These calculated values have been blurred a little, so none is exact

When a defect pair of carbon on the silicon site and copper at an interstitial site in alpha-quartz silicon dioxide is calculated with approximate HSE06 (remark: C_Si–Cu_i can rearrange into a lower defect), the trap level E_t − E_v (+1/+2) is 1.72 eV. We ran approximate HSE06 on N on S's site next to Nb on Mo's site in 2H-MoS2 (space group P63/mmc) and found that its trap level E_t − E_v (-1/0) is -0.01 eV. We ran approximate HSE06 on a defect pair of carbon on the oxygen site and hydrogen at an interstitial site in monoclinic hafnia (space group P21/c, #14) (remark: C_O–H_i(+5) may not be converged) and found that its trap level E_t − E_v (+3/+5) is 2.14 eV. When Ca on Ga's site next to Mg on Ga's site in wurtzite GaN (space group P63mc) is calculated with approximate HSE06, the trap level E_t − E_v (-1/0) is 0.47 eV. We ran approximate HSE06 on S on P's site next to a vacancy of P in zinc-blende GaP (space group F-43m) (remark: the host may rearrange around S_P–v_P(0); S_P–v_P(-1) can rearrange into a lower defect; the host may rearrange around S_P–v_P(-1); S_P–v_P can rearrange into a lower defect) and found that its trap level E_t − E_v (-1/0) is 1.82 eV. When C on Si's site next to a vacancy of Si in β-Si3N4 (space group P63/m) is calculated with approximate HSE06 (remark: the host may rearrange around C_Si–v_Si(-2); C_Si–v_Si(-4) may not be converged; C_Si–v_Si can rearrange into a lower defect), the trap level E_t − E_v (-4/-2) is 3.59 eV. We ran approximate HSE06 on a defect pair of nitrogen on the arsenic site and hydrogen at an interstitial site in gallium(III) arsenide (GaAs) (remark: the host may rearrange around N_As–H_i(-1)) and found that its trap level E_t − E_v (-1/0) is 1.26 eV. When nitrogen on the oxygen site in IGZO (InGaZnO4) (space group P2/m, #10) (ordered alloy) is calculated with approximate HSE06 (remark: N_O(+5) may not be converged; N_O(+4) may not be converged), the trap level E_t − E_v (+4/+5) is -0.32 eV.